Compound & Symmetry & Theory & Magnetic moment [Bohr magnetons per atom] \\
\hline
Na3Rh4Ga4 & I-43m & ML-DFT (r2SCAN) & 0.00 \\